{"compound": "BaTi2O2(PO4)2", "space_group": "P21/c", "method": "ML-HSE06 hybrid DFT", "ε_inf": 3.37}
{"compound": "SrZrO3/BaSnO3 interface (substrate: SrSn0.5Ti0.5O3(001))", "method": "an ML model of a dielectric-dependent hybrid+SOC", "remark": "this method failed a lab check", "conduction band discontinuity ΔEc (positive if higher in BaSnO3) [eV]": -2.54}
{"compound": "Rb3Cu3Si17Se4S9", "space_group": "P-1", "method": "ML-r2SCAN+rVV10", "formation energy from the elements [eV/atom]": -0.54}
{"compound": "Mg(0001) on Li3PO4(010)", "method": "ML-r2SCAN+rVV10", "remark": "this method failed a lab check", "W_sep [J/m^2]": 0.33}
{"compound": "N4 Si1 W1 Zn1", "space_group": "I212121, No. 24", "system": "(011) surface", "method": "ML-r2SCAN meta-GGA", "ionization energy [eV]": 5.66}
{"compound": "ML phosphorene on a Pt(100) electrode", "method": "ML-r2SCAN+rVV10", "unrelaxed work of adhesion [J/m^2]": 3.55}
{"compound": "amorphous Si58Ca28B14 oxide", "method": "ML-r2SCAN+rVV10", "remark": "a learned potential made the glass", "modulus of elasticity [GPa]": 61}
{"compound": "Bi2 Sr3 Te6", "space_group": "R-3m, No. 166", "system": "(0001) surface", "method": "ML-RPBE", "RPBE ΔE_ads(*H) [eV]": 1.40}
{"compound": "ZrGe/AlGaN2(0001) metal-semiconductor junction", "method": "ML-r2SCAN with HSE06 band edges", "remark": "this method failed a lab check", "n-type SBH [eV]": 1.66}
{"compound": "Ag1 P1 S1", "space_group": "Pnma, No. 62", "system": "C_S, in the growth regime where the defect forms most readily", "method": "ML-r2SCAN with HSE06 band edges", "remark": "further charges may be stable", "formation energy for EF in the middle of the band gap [eV]": 3.09}
{"compound": "Co1 Ga1 O3", "space_group": "R32, No. 155", "method": "ML-r2SCAN+U", "bulk modulus B [GPa]": 254}
{"compound": "GaSb0.8125As0.1875/MgSe0.8125S0.1875 interface (substrate: GaSb(110))", "method": "ML-HSE06+SOC", "remark": "this method failed a lab check", "conduction band discontinuity ΔEc (positive if higher in MgS0.1875Se0.8125) [eV]": 0.39}
{"compound": "Ba2 N3 Nb1", "space_group": "C2/c, No. 15", "method": "ML-r2SCAN meta-GGA", "static dielectric constant": 18.2}
{"compound": "a-SiO2/(Mg,Pb)Ox/a-HfO2 (Mg:Pb = 75:25 in the interlayer)", "method": "ML-r2SCAN meta-GGA", "remark": "a learned potential made the glass; this method failed a lab check; the HfO2 is largely crystalline", "gate threshold voltage shift [V]": -0.549}
{"compound": "amorphous Mo85B13Co2", "method": "ML-r2SCAN meta-GGA", "remark": "a learned potential made the glass", "ρ [g/cc]": 9.55}
{"compound": "In0.1875Ga0.8125As0.6875Sb0.3125/MgSe interface (substrate: InP(001))", "method": "ML-HSE06+SOC", "remark": "this method failed a lab check", "conduction band discontinuity ΔEc (positive if higher in MgSe) [eV]": 0.76}